At the ML-HSE06 with spin–orbit coupling level, the AlxGa1−xAs (x = 0.25)/AlP interface grown on GaP(001) (remark: this method failed a lab check) shows a valence band offset (Al0.25Ga0.75As relative to AlP) of 1.19 eV.

According to ML-HSE06 with spin–orbit coupling, In0.25Ga0.75P/In0.125Al0.875As0.9375P0.0625 on GaAs(110) (remark: this method failed a lab check) has a valence band offset (In0.25Ga0.75P relative to In0.125Al0.875As0.9375P0.0625) of 0.02 eV.

According to ML-HSE06 with spin–orbit coupling, the InxAl1−xAs (x = 0.75)/MgS1−xTex (x = 0.375) interface grown on InP(001) (remark: this method failed a lab check) has a valence band offset (In0.75Al0.25As relative to MgS0.625Te0.375) of 0.87 eV.

According to ML-HSE06 with spin–orbit coupling, the GaAs/Al0.0625Ga0.9375P0.625Sb0.375 interface grown on InP(001) (remark: this method failed a lab check) has a valence band offset (GaAs relative to Al0.0625Ga0.9375P0.625Sb0.375) of -0.10 eV.

At the ML-HSE06 with spin–orbit coupling level, the Al0.5625Ga0.4375As0.9375P0.0625/Al0.625Ga0.375As0.4375Sb0.5625 interface grown on GaAs0.875P0.125(001) (remark: this method failed a lab check) shows a valence band offset (Al0.5625Ga0.4375As0.9375P0.0625 relative to Al0.625Ga0.375As0.4375Sb0.5625) of -0.85 eV.

At the ML-HSE06 with spin–orbit coupling level, the In0.125Ga0.875As0.0625P0.9375/GaP interface grown on In0.75Ga0.25P(001) (remark: this method failed a lab check) shows a valence band offset (In0.125Ga0.875As0.0625P0.9375 relative to GaP) of -0.03 eV.

At the ML-HSE06 with spin–orbit coupling level, In0.25Al0.625Ga0.125Sb/In0.875Al0.125As on GaAs0.625Sb0.375(001) (remark: this method failed a lab check) shows a valence band offset (In0.25Al0.625Ga0.125Sb relative to In0.875Al0.125As) of 0.71 eV.

According to ML-HSE06 with spin–orbit coupling, the InxGa1−xAs (x = 0.9375)/InxGa1−xSb (x = 0.4375) interface grown on InP(001) (remark: this method failed a lab check) has a valence band offset (In0.9375Ga0.0625As relative to In0.4375Ga0.5625Sb) of -0.88 eV.

At the ML-HSE06 with spin–orbit coupling level, the AlAs1−xSbx (x = 0.5)/AlAs1−xSbx (x = 0.125) interface grown on AlAs(001) (remark: this method failed a lab check) shows a valence band offset (AlAs0.5Sb0.5 relative to AlAs0.875Sb0.125) of 0.50 eV.

According to ML-HSE06 with spin–orbit coupling, the InxGa1−xP (x = 0.5)/ZnS1−xTex (x = 0.75) interface grown on GaAs(001) (remark: this method failed a lab check) has a valence band offset (In0.5Ga0.5P relative to ZnS0.25Te0.75) of -0.54 eV.

At the ML-HSE06 with spin–orbit coupling level, the InxAl1−xAs (x = 0.5625)/AlxGa1−xAs (x = 0.25) interface grown on GaAs(001) (remark: this method failed a lab check) shows a valence band offset (In0.5625Al0.4375As relative to Al0.25Ga0.75As) of 0.09 eV.

At the ML-HSE06 with spin–orbit coupling level, AlAs0.5Sb0.5/AlAs0.8125Sb0.1875 on InP(001) (remark: this method failed a lab check) shows a valence band offset (AlAs0.5Sb0.5 relative to AlAs0.8125Sb0.1875) of 0.18 eV.

According to ML-HSE06 with spin–orbit coupling, the InxAl1−xAs (x = 0.9375)/GaAs1−xSbx (x = 0.6875) interface grown on InP(001) (remark: this method failed a lab check) has a valence band offset (In0.9375Al0.0625As relative to GaAs0.3125Sb0.6875) of -0.47 eV.

At the ML-HSE06 with spin–orbit coupling level, the GaSb/InAs1−xPx (x = 0.5) interface grown on In0.375Ga0.625Sb(110) (remark: this method failed a lab check) shows a valence band offset (GaSb relative to InAs0.5P0.5) of 0.63 eV.

According to ML-HSE06 with spin–orbit coupling, the GaAs1−xSbx (x = 0.1875)/InxGa1−xP (x = 0.4375) interface grown on Al0.875Ga0.125P0.6875Sb0.3125(110) (remark: this method failed a lab check) has a valence band offset (GaAs0.8125Sb0.1875 relative to In0.4375Ga0.5625P) of 0.73 eV.

According to ML-HSE06 with spin–orbit coupling, Si0.6875Ge0.3125/Si0.5Ge0.5 on Ge(110) (remark: this method failed a lab check) has a valence band offset (Si0.6875Ge0.3125 relative to Si0.5Ge0.5) of -0.09 eV.